Machine-learning estimates, not calculations

compound & theory & remark & work of separation [J/m²] \\
\hline
hexagonal YSi$_{2}$(11$\bar{2}$0)/Sr$_{3}$BiN(110) junction & estimated r2SCAN+rVV10 & this method failed a lab check: work of separation & 0.8 \\
Im-3m Mo(100) on Pm-3n Nb3Au(110) & estimated r2SCAN+rVV10 & - & 4.8 \\
Co$_{2}$MnSi(110)/WS$_{2}$(0001) junction & estimated r2SCAN+rVV10 & this method failed a lab check: work of separation & 0.6 \\
Ag$_{2}$F(01$\bar{1}$1)/Ar(111) junction & estimated r2SCAN+rVV10 & this method failed a lab check: work of separation & 0.2 \\
Pm-3m NbIr3(110) on Pm-3m LaZn(100) & estimated r2SCAN+rVV10 & - & 4.5 \\
WC(10$\bar{1}$0)/Ba$_{3}$V$_{2}$O$_{8}$(01$\bar{1}$5) junction & estimated r2SCAN+rVV10 & this method failed a lab check: work of separation & 0.9 \\
Cd(0001)/Ti$_{2}$GaC(0001) junction & estimated r2SCAN+rVV10 & - & 3.3 \\
BaPd(010)/Ag$_{2}$BaSnS$_{4}$(001) junction & estimated r2SCAN+rVV10 & this method failed a lab check: work of separation & 1.4 \\
SrTe(100)/MgTa$_{2}$O$_{6}$(100) junction & estimated r2SCAN+rVV10 & - & 0.8 \\
P42/mnm MgTa2O6(100) on P4/nmm ThOTe(001) & estimated r2SCAN+rVV10 & - & 0.3 \\
VRh$_{3}$(100)/TaB$_{2}$(0001) junction & estimated r2SCAN+rVV10 & - & 6.1 \\
Ni$_{2}$Si(100)/CaMoO$_{4}$(112) junction & estimated r2SCAN+rVV10 & this method failed a lab check: work of separation & 1.2 \\
Ti$_{2}$O(0001)/Hf$_{5}$Al$_{3}$N(10$\bar{1}$0) junction & estimated r2SCAN+rVV10 & - & 4 \\
V$_{6}$Si$_{5}$(110)/ZrSi$_{2}$(001) junction & estimated r2SCAN+rVV10 & - & 2.8 \\
TiTc(100)/Cu$_{2}$ZnSnS$_{4}$(001) junction & estimated r2SCAN+rVV10 & this method failed a lab check: work of separation & 3.3 \\
YB$_{2}$(10$\bar{1}$1)/cubic CuI(110) junction & estimated r2SCAN+rVV10 & this method failed a lab check: work of separation & 1.5 \\
Pm-3m HfIr3(100) on F-43m AlP(100) & estimated r2SCAN+rVV10 & this method failed a lab check: work of separation & 4.6 \\
LaH$_{2}$(111)/TiIr$_{3}$(111) junction & estimated r2SCAN+rVV10 & - & 2.9 \\
CaBr$_{2}$(100)/BaHI(001) junction & estimated r2SCAN+rVV10 & - & 0.2 \\
YSe(100)/PtSi(011) junction & estimated r2SCAN+rVV10 & - & 1.9 \\
Yb(100)/ThSe(100) junction & estimated r2SCAN+rVV10 & - & 1 \\
Pm-3m TmTl(111) on Fm-3m PtSn2(110) & estimated r2SCAN+rVV10 & - & 2 \\
Ta$_{2}$Ni(110)/Zr$_{2}$InN(0001) junction & estimated r2SCAN+rVV10 & - & 4.5 \\
Fm-3m BaF2(110) on F-43m GaP(110) & estimated r2SCAN+rVV10 & - & 0.3 \\
Ta(110)/MnPd(110) junction & estimated r2SCAN+rVV10 & - & 4.3 \\
Tc(0001)/Bi$_{2}$O$_{2}$Se(103) junction & estimated r2SCAN+rVV10 & this method failed a lab check: work of separation & 2.2 \\
I4/mcm Ta5Si3(101) on Pm-3m BaNbO3(111) & estimated r2SCAN+rVV10 & - & 3.1 \\
LaRh(010)/NiSi(111) junction & estimated r2SCAN+rVV10 & - & 2.5 \\
Cu$_{3}$Al(100)/Ti$_{2}$O(0001) junction & estimated r2SCAN+rVV10 & - & 4 \\
CoSi(111)/TmTl(111) junction & estimated r2SCAN+rVV10 & - & 3.1 \\
V(110)/CaMg$_{2}$N$_{2}$(10$\bar{1}$1) junction & estimated r2SCAN+rVV10 & this method failed a lab check: work of separation & 1.7 \\
P42/mnm SnO2(100) on P-6m2 GaSe(0001) & estimated r2SCAN+rVV10 & - & 0.3 \\